| compound | space group | functional | predicted band-gap energy [eV] |
|---|---|---|---|
| triclinic C₄H₈Y₁₆O₂ | P1̄ | ML-r²SCAN+rVV10 | 0.00 |
| Sc4Te5O | C2/m | ML-r²SCAN+rVV10 | 0.00 |